ML-r2SCAN meta-GGA predicts that strontium magnesium carbide (Sr2Mg2C) in R-3m has a mean interband ε″ (800–2500 nm) of 24.
ML-r2SCAN meta-GGA predicts that Y3RhRu2Si2Sn in Amm2 has a mean interband ε″ (800–2500 nm) of 26.
ML-r2SCAN meta-GGA predicts that CrScIr2 in F-43m has a mean interband ε″ (800–2500 nm) of 46.
ML-r2SCAN meta-GGA gives the Ti-Al-Co-Pd compound TiAl10Co2Pd3 in Fmmm a mean interband ε″ (800–2500 nm) of 39.
ML-r2SCAN meta-GGA gives Nb4Cu3Hg2 in I4/mmm a mean interband ε″ (800–2500 nm) of 39.
ML-r²SCAN+rVV10 predicts that radium zirconium rhodium chloride (Ra8ZrRh2Cl11) in P4/nmm has a mean interband ε″ (800–2500 nm) of 2.
ML-r2SCAN meta-GGA gives BGa2 in Cmcm a mean interband ε″ (800–2500 nm) of 35.
ML-r2SCAN meta-GGA gives Cr6C2N in P-3m1 a mean interband ε″ (800–2500 nm) of 43.
ML-r2SCAN meta-GGA predicts that the Mg-Ti-Ta compound MgTiTa in P4/nmm has a mean interband ε″ (800–2500 nm) of 51.
ML-r2SCAN meta-GGA predicts that Y2Ir2Si2C in C2/m has a mean interband ε″ (800–2500 nm) of 24.
ML-r2SCAN meta-GGA gives Ag5SnAs in P4/mmm a mean interband ε″ (800–2500 nm) of 27.
ML-r²SCAN+U gives Ag3Ni(PO4)2 in C2/m a mean interband ε″ (800–2500 nm) of 4.
ML-r²SCAN+rVV10 gives AgSbS in C2/m a mean interband ε″ (800–2500 nm) of 6.
ML-r2SCAN meta-GGA gives the Sc-Y-Ga-Al compound ScY2GaAl in Imm2 a mean interband ε″ (800–2500 nm) of 33.
ML-r2SCAN meta-GGA predicts that yttrium copper arsenide (YCu8As4) in I4/m has a mean interband ε″ (800–2500 nm) of 19.
ML-r2SCAN meta-GGA predicts that the Nb-Ag-Au compound NbAgAu in P-6m2 has a mean interband ε″ (800–2500 nm) of 33.
ML-r2SCAN meta-GGA predicts that strontium copper gold germanide (SrCuAuGe2) in I-4m2 has a mean interband ε″ (800–2500 nm) of 13.
ML-r2SCAN meta-GGA gives KFe6Sn5 in R-3m a mean interband ε″ (800–2500 nm) of 31.
ML-r2SCAN meta-GGA predicts that the Y-Nb-Cu compound YNbCu4 in F-43m has a mean interband ε″ (800–2500 nm) of 43.
ML-r2SCAN meta-GGA gives Sr6Mg9InAg3Hg3Rh2 in Cm a mean interband ε″ (800–2500 nm) of 43.
ML-r2SCAN meta-GGA predicts that LaAl4Co2Ni6Pt3 in R-3m has a mean interband ε″ (800–2500 nm) of 45.
ML-r2SCAN meta-GGA gives LiTi2V6Cr6Ni in P-3 a mean interband ε″ (800–2500 nm) of 46.
ML-r2SCAN meta-GGA gives the Ga-Ru compound Ga2Ru5 in R-3m a mean interband ε″ (800–2500 nm) of 61.
ML-r2SCAN meta-GGA gives tungsten indium boride (WInB) in Pnma a mean interband ε″ (800–2500 nm) of 27.